Estimated by a model fitted to DFT

ML-estimated r2SCAN+rVV10 run on tetragonal BaTiO₃(110) on top of rhombohedral AgScO₂(0001) finished: ideal work of separation = 1.3 J/m2
ML-estimated r2SCAN+rVV10 run on MoSi2-type TaNi₂(001) on top of tetragonal HfH₂(101) finished: ideal work of separation = 3.33 J/m2
ML-estimated r2SCAN+rVV10 run on β′-TaRu(110) on top of rhombohedral RbPrSe₂(0001) (remark: this method failed a lab check: work of separation) finished: ideal work of separation = 0.43 J/m2
ML-estimated r2SCAN+rVV10 run on tetragonal BaNb₄O₆(001) on top of cubic Ir(110) finished: ideal work of separation = 2.33 J/m2
ML-estimated r2SCAN+rVV10 run on TaN(112̄0) (P6̄2m) on top of zinc-blende ZnTe(100) (remark: this method failed a lab check: work of separation) finished: ideal work of separation = 0.58 J/m2
ML-estimated r2SCAN+rVV10 run on D03 LaMg₃(100) on top of rhombohedral LaAlO₃(011̄2) (remark: this method failed a lab check: work of separation) finished: ideal work of separation = 2.35 J/m2
ML-estimated r2SCAN+rVV10 run on tetragonal Co₂B(101) on top of orthorhombic Cu₃Ge(001) finished: ideal work of separation = 3.16 J/m2
ML-estimated r2SCAN+rVV10 run on hexagonal Zr₅Al₃C(0001) on top of β-PbF₂(111) (remark: this method failed a lab check: work of separation) finished: ideal work of separation = 1.69 J/m2
ML-estimated r2SCAN+rVV10 run on α-W(110) on top of α-B₆O(0001) (remark: this method failed a lab check: work of separation) finished: ideal work of separation = 4.13 J/m2
ML-estimated r2SCAN+rVV10 run on antiperovskite Ti₃AlC(111) on top of CsCl-type HoHg(110) finished: ideal work of separation = 2.93 J/m2
ML-estimated r2SCAN+rVV10 run on Im-3m W(111) on P4/nmm SmSF(001) (remark: this method failed a lab check: work of separation) finished: ideal work of separation = 2.15 J/m2
ML-estimated r2SCAN+rVV10 run on trigonal Ag₂F(011̄1) on top of orthorhombic CoGe₂(110) finished: ideal work of separation = 1.53 J/m2
ML-estimated r2SCAN+rVV10 run on α-Ta(100) on top of C40 NbGe₂(101̄0) finished: ideal work of separation = 4.22 J/m2
ML-estimated r2SCAN+rVV10 run on orthorhombic LaRh(010) on top of NaCl-type NdSb(100) finished: ideal work of separation = 1.16 J/m2
ML-estimated r2SCAN+rVV10 run on monoclinic NbAs₂(201̄) on top of orthorhombic TaNi₃(100) finished: ideal work of separation = 3.52 J/m2
ML-estimated r2SCAN+rVV10 run on cubic NiMnSb(111) on top of tetragonal FePt(101) finished: ideal work of separation = 3.49 J/m2
ML-estimated r2SCAN+rVV10 run on I4/mmm In(001) on Pnma Bi2S3(100) (remark: this method failed a lab check: work of separation) finished: ideal work of separation = 0.47 J/m2
ML-estimated r2SCAN+rVV10 run on anti-Ruddlesden-Popper Ca₄P₂O(001) on top of tetragonal Sr₂ZnN₂(001) finished: ideal work of separation = 0.68 J/m2
ML-estimated r2SCAN+rVV10 run on tetragonal Cs₂HgO₂(110) on top of rhombohedral CdCN₂(112̄0) finished: ideal work of separation = 0.72 J/m2
ML-estimated r2SCAN+rVV10 run on fcc Pt(111) on top of cubic Ag₂O(110) (remark: this method failed a lab check: work of separation) finished: ideal work of separation = 2.15 J/m2
ML-estimated r2SCAN+rVV10 run on cubic LiBr(110) on top of pyrochlore La₂Zr₂O₇(110) finished: ideal work of separation = 0.63 J/m2
ML-estimated r2SCAN+rVV10 run on Pm-3m ScPt3(100) on Pnma FeB(110) finished: ideal work of separation = 3.49 J/m2
ML-estimated r2SCAN+rVV10 run on Zr(0001) on LaOCl(001) (matlockite structure) (remark: this method failed a lab check: a work of adhesion's change between two substrates) finished: ideal work of separation = 0.9 J/m2
ML-estimated r2SCAN+rVV10 run on cubic ScPd₃(111) on top of rhombohedral Al₄C₃(0001) (remark: this method failed a lab check: work of separation) finished: ideal work of separation = 1.89 J/m2
ML-estimated r2SCAN+rVV10 run on tetragonal NbP(103) on top of hexagonal ZnS(0001)A (remark: this method failed a lab check: work of separation) finished: ideal work of separation = 0.98 J/m2
ML-estimated r2SCAN+rVV10 run on Pm-3m YZn(100) on I41md TaP(103) finished: ideal work of separation = 3.1 J/m2
ML-estimated r2SCAN+rVV10 run on rutile IrO₂(100) on top of cubic ScPdSb(110) (remark: this method failed a lab check: work of separation) finished: ideal work of separation = 3.28 J/m2
ML-estimated r2SCAN+rVV10 run on orthorhombic LaRh(010) on top of pyrite-type CuS₂(110) finished: ideal work of separation = 3.52 J/m2
ML-estimated r2SCAN+rVV10 run on cubic BaSnO₃(110) on top of perovskite CaSnO₃(001) finished: ideal work of separation = 3.18 J/m2
ML-estimated r2SCAN+rVV10 run on hexagonal WC(112̄0) on top of trigonal V₆C₅(0001) finished: ideal work of separation = 5.27 J/m2
ML-estimated r2SCAN+rVV10 run on hcp Tl(101̄1) on top of cubic CeO₂(111) (remark: this method failed a lab check: work of separation) finished: ideal work of separation = 0.69 J/m2
ML-estimated r2SCAN+rVV10 run on hexagonal TiB₂(101̄2) on top of tetragonal BiOCl(001) (remark: this method failed a lab check: work of separation) finished: ideal work of separation = 1.59 J/m2